Estimated by a model fitted to DFT

compound  space group  system  functional  remark  result
monoclinic HfO2  P21/c  first-neighbour pair formed by one Co atom in an interstitial position and substitutional Mg on the Hf site  ML-predicted HSE06  shallow levels aren't counted  (0/-1) level measured from the valence band maximum 3.44 eV
wurtzite ZnO  P63mc  extra, interstitial Cu atom next to a N_i interstitial  ML-estimated HSE06  shallow levels aren't counted  transition level for +2/+1 relative to the VBM 0.57 eV